Estimated by a model fitted to DFT

We ran ML-predicted HSE on a Mg dopant on a Si site complexed with interstitial N in low quartz (SiO₂) and found that its binding energy (Mg_Si[+] + Nᵢ[+] ⇌ (Mg_Si–Nᵢ)[2+], > 0 is attractive) is 2.7 eV.